Neural-network predictions for materials that may not exist (not simulated directly)

We ran ML-DFT (r2SCAN) on NaNdGa4Se8 (Fddd) and found that its electron band mass is 0.44 mₑ.
When MnNb2O6 (C2/c) is calculated with ML-DFT (r2SCAN), the electron band mass is 4.0 mₑ.
When BaAs6N12H4 (Fmm2, No. 42) is calculated with ML-DFT (r2SCAN), the electron band mass is 0.61 mₑ.
When CoPtTaO6 (P42nm, No. 102) is calculated with ML-r2SCAN+U, the electron band mass is 1.01 mₑ.
We ran ML-r2SCAN+rVV10 on Sr4SnAs4 (P42/nmc, No. 137) and found that its electron band mass is 0.49 mₑ.
We ran ML-r2SCAN+rVV10 on LaAuTe2 (P-421m) and found that its electron band mass is 0.269 mₑ.
We ran ML-DFT (r2SCAN) on Li2AgSiO4 (I-42m) and found that its electron band mass is 4.2 mₑ.
When Ca(NH3)2Cl2 (Imma, No. 74) is calculated with ML-r2SCAN+rVV10, the electron band mass is 0.47 mₑ.
When Zn5MgSe4Cl4 (Cmm2, No. 35) is calculated with ML-DFT (r2SCAN), the electron band mass is 0.28 mₑ.
We ran ML-DFT (r2SCAN) on Sr2Nb2O7 (Cmcm, No. 63) and found that its electron band mass is 0.91 mₑ.
We ran ML-r2SCAN+rVV10 on Ba9Mg4Sc2Pb6Cl42 (Imm2) and found that its electron band mass is 7.1 mₑ.
We ran ML-r2SCAN+U on MgSc2MoO6 (P1) and found that its electron band mass is 9.4 mₑ.
We ran ML-DFT (r2SCAN) on CsSr2IO6 (C2/m, No. 12) and found that its electron band mass is 0.62 mₑ.
When Cs2RbYBr6 (Fm-3m) is calculated with ML-r2SCAN+rVV10, the electron band mass is 1.39 mₑ.
When Sc2GeTe4 (P2/m) is calculated with ML-r2SCAN+rVV10, the electron band mass is 0.44 mₑ.
We ran ML-DFT (r2SCAN) on Cs4Ca3In4Si4O21 (P1) and found that its electron band mass is 2.40 mₑ.
When Al2SiBrCl (I4/mcm, No. 140) is calculated with ML-r2SCAN, without spin-orbit coupling, over all directions, the electron band mass is 0.40 mₑ.
We ran ML-DFT (r2SCAN) on Mg2AmB6O12 (R-3, No. 148) and found that its electron band mass is 0.56 mₑ.
When CaH4PbF16 (Cc, No. 9) is calculated with ML-r2SCAN+U, the electron band mass is 5.6 mₑ.
We ran ML-r2SCAN+U on TiMnCO6 (P21/c, No. 14) and found that its electron band mass is 3.0 mₑ.
We ran ML-r2SCAN+rVV10 on FrNa2LiZn2Se4 (I-4m2, No. 119) and found that its electron band mass is 0.203 mₑ.
When Cs7Er3In3Br7Cl13 (P21, No. 4) is calculated with ML-r2SCAN+rVV10, the electron band mass is 5.8 mₑ.
We ran ML-r2SCAN+rVV10 on NH4VO2(HAsO4) (Pca21, No. 29) and found that its electron band mass is 5.4 mₑ.
When trigonal ZrW2O8 is calculated with ML-DFT (r2SCAN), the electron band mass is 1.04 mₑ.
We ran ML-r2SCAN+rVV10 on C6H6BiBr4O3 (P-1, No. 2) and found that its electron band mass is 4.8 mₑ.
When KCaH3 (Pm-3m) is calculated with ML-DFT (r2SCAN), the electron band mass is 0.57 mₑ.
When C6H10NiP8O6 (P-1) is calculated with ML-r2SCAN+rVV10, the electron band mass is 11.0 mₑ.
When K2Rb4Y2I9Br3 (C2/m, No. 12) is calculated with ML-r2SCAN+rVV10, the electron band mass is 2.06 mₑ.
We ran ML-DFT (r2SCAN) on SrNi3(CO3)4 (P-3, No. 147) and found that its electron band mass is 12.1 mₑ.
We ran ML-DFT (r2SCAN) on CaGaF6 (P-1, No. 2) and found that its electron band mass is 15.6 mₑ.
We ran ML-DFT (r2SCAN) on Zn4GeMo7O20 (P-1, No. 2) and found that its electron band mass is 9.8 mₑ.
When Rb6Gd2ThCl12F6 (C2/c, No. 15) is calculated with ML-r2SCAN+rVV10, the electron band mass is 34 mₑ.